These calculated values have been blurred a little, so none is exact

Calculations on the Si_Hf–Ti_Hf pair in ferroelectric orthorhombic HfO2 with approximate HSE06 hybrid DFT yield a double acceptor level (−/2−) above Ev of 5.24 eV. With approximate HSE06 hybrid DFT, we obtain for As on Ge's site next to Si on Ge's site in rutile GeO2 (P42/mnm) an association energy (neutral defects, positive if bound) of -0.08 eV. Calculations on the O_C–F_i pair in 4H-SiC with approximate HSE06 hybrid DFT yield a donor level (+/0) below Ec of 0.55 eV. With approximate HSE06 hybrid DFT, we obtain for interstitial O next to interstitial O in diamond cubic Si (Fd-3m) an association energy ((O_i-O_i)⁰ formed from O_i⁰ + O_i⁰, positive if bound) of 0.24 eV. Calculations on the Sc_Ga–Zn_Ga pair in hexagonal GaN with approximate HSE06 hybrid DFT yield an association energy (neutral defects, positive if bound) of -0.24 eV. With approximate HSE06 hybrid DFT, we obtain for the V_Mo–V_S pair in molybdenite (MoS2) (P6_3/mmc) (remark: a lower state of v_Mo–v_S(-1) may be missing) a double acceptor level (−/2−) below Ec of 0.45 eV. With approximate HSE06 hybrid DFT, we obtain for C on O's site next to C on O's site in monoclinic ZrO2 (P21/c) (remark: C_O–C_O(+6) may not be converged; a level of C_O–C_O may be missing) a transition level (6+/4+) above Ev of 1.88 eV. With approximate HSE06 hybrid DFT, we obtain for the Y_Al–Zr_Al pair in sapphire (Al2O3) (remark: some electrons of Y_Al–Zr_Al(-2) may be the host's own) a double acceptor level (−/2−) below Ec of -0.33 eV.